These calculated values have been blurred a little, so none is exact

{"formula": "ferroelectric orthorhombic HfO2", "case": "nearest-neighbor pair of an O vacancy and substitutional La on the Hf sublattice", "xc": "approximate HSE06", "pair binding energy at total charge 0 [eV]": 1.11}
{"formula": "monoclinic ZrO2", "case": "H_i interstitial beside an extra, interstitial F atom", "xc": "approximate HSE06", "remark": "F_i–H_i can rearrange into a lower defect; F_i can rearrange into a lower defect", "energy released by the reaction F_i(-1) + H_i(+1) → F_i–H_i(0) [eV]": 0.31}